A fitted model's guesses for known or invented materials

* yttrium in gold at 800 K: ML-DFT (r2SCAN) Gibbs energy of GB segregation -0.39 eV
* Sr0.5Ca0.5Zr0.75Ti0.25O3/LaGaxIn1−xO3 (x = 0.5) interface, strained to Ba0.5Sr0.5TiO3 (001): an ML model of a dielectric-dependent hybrid+SOC (remark: this method failed a lab check) conduction-band offset (second layer minus the first layer) 0.78 eV